Surrogate-model predictions

With surrogate r²SCAN+rVV10, we obtain for cubic ScAuSn(110)/monoclinic Ga₂O₃(100) an ideal work of separation of 0.87 J/m2.
With surrogate r²SCAN+rVV10, we obtain for cubic NbIr₃(110)/orthorhombic NaMgF₃(001) (remark: this method failed a lab check: work of separation) an ideal work of separation of 1.35 J/m2.
Calculations on cubic Mg₂Sn(110)/tetragonal HgCdTe₂(112) [zincblende (110)] with surrogate r²SCAN+rVV10 yield an ideal work of separation of 1.15 J/m2.
With surrogate r²SCAN+rVV10, we obtain for orthorhombic MoGe₂(001)/monoclinic Zn₂V₂O₇(021) (remark: this method failed a lab check: work of separation) an ideal work of separation of 1.79 J/m2.